Surrogate-model predictions

polar orthorhombic HfO2, nearest-neighbour pair of one Ti atom in place of a host Hf atom and substitutional Lu on the Hf site / ML-HSE06 / binding energy when E_F lies at the conduction band's bottom: -0.26 eV